## wurtzite-type ZnO(10−10)/Ni(001) interface
ML-r²SCAN+rVV10 results
remark: this method failed a lab check
work of separation W_sep: 2.15 J m⁻²

## Ni2CrTe6 in P21, (001) surface
ML-r²SCAN+rVV10 results
surface energy: 0.28 J m⁻²

## non-crystalline silicon aluminum scandium oxide (Al/(Si+Al+Sc) = 0.27, Sc/(Si+Al+Sc) = 0.04)
ML-r2SCAN meta-GGA results
remark: a learned potential made the glass
formation energy per atom: -2.98 eV/atom

## amorphous Ba0.6La0.4O1.2/1L-WS2 gate stack
ML-r²SCAN with hybrid band edges results
remark: a learned potential made the glass; this method failed a lab check
electron injection barrier: 2.90 eV

## stack of two MnSb2F12 monolayers
ML-r²SCAN+rVV10 results
remark: this method failed a lab check
ideal work of separation: 0.279 J m⁻²

## non-crystalline silicon boron aluminum oxide (B/(Si+B+Al) = 0.29, Al/(Si+B+Al) = 0.18)
ML-r²SCAN+rVV10 results
remark: a learned potential made the glass
formation energy per atom: -2.86 eV/atom

## Ca2ZnN2(101) in I4/mmm, tetragonal
ML-r2SCAN meta-GGA results
surface energy: 1.17 J m⁻²

## H34C28N8O9 in P-1, triclinic
ML-r²SCAN+rVV10 results
enthalpy of formation: -0.24 eV/atom

## MgCu2F6(110) in P42/mnm, tetragonal
ML-r²SCAN+U results
surface energy: 0.57 J m⁻²

## FeSe2(110) in Pa-3, cubic, from the bulk band edges
ML-HSE06 hybrid DFT results
ionization potential (IP): 6.01 eV

## Rh3NiBe4 in Im-3m
ML-r2SCAN meta-GGA results
estimated band gap E_g: 0.00 eV

## KBiBeF6 in P21/m, monoclinic
ML-r2SCAN meta-GGA results
effective hole mass: 4.8 m_e

## Pr(NH3)2Cl3 in P-1
ML-r²SCAN+rVV10 results
effective hole mass: 3.4 m_e

## LaScZr2S6(11-22) in P-6c2, hexagonal
ML-r2SCAN meta-GGA results
surface energy: 0.72 J m⁻²

## Nb4B3C2 in Cmcm, orthorhombic, B–Nb exchange defect, charge: 0
ML-r2SCAN meta-GGA results
formation energy of a pair of neighbouring anti-site defects: 10.18 eV

## β-NaFeO2-type MgSiN2(100)/Pd(111) interface
ML-r²SCAN+rVV10 with HSE06 band edges results
E_c − E_F at the interface: 3.62 eV

## Ba2Mn2In8Co2As5 in I-4m2, (001) surface
ML-BEEF-vdW, on RPBE's structures results
energy of adsorption E_ad of sulfur at the BEEF-vdW level: -1.21 eV

## ZrNi2Ga/O-terminated diamond(001) interface
ML-r²SCAN with HSE06 band edges results
remark: this method failed a lab check
E_c − E_F at the interface: 3.33 eV

## HfTe2 in P21/c, monoclinic, Sc(Hf) defect
ML-HSE06 hybrid DFT results
remark: further charges may be stable
(0/-) level relative to the valence band maximum: 0.02 eV

## Al2O3 in R-3c, rhombohedral, Co(Al) defect
an ML model of the study of a defect (r²SCAN, against HSE06's band edges) results
remark: further charges may be stable
defect formation energy at mid-gap under the most favorable growth conditions: 0.36 eV

## CaF2(111) [Fm-3m]/Ru(0001) [P63/mmc]
ML-r²SCAN+rVV10 results
remark: this method failed a lab check
work of separation W_sep: 0.76 J m⁻²

## VCoGa(10-11) in P-62m, hexagonal
ML-r2SCAN meta-GGA results
surface energy: 2.22 J m⁻²

## BeIn2SiS4 in P-1, Be on In's site, in the growth that favours it most
ML-r²SCAN with HSE06 band edges results
remark: further charges may be stable
formation energy ΔE_f with the Fermi level at the center of the bandgap: 1.30 eV

## LaAgO2(01-12) in R-3m, rhombohedral
ML-r2SCAN meta-GGA results
ionization potential (IP): 4.80 eV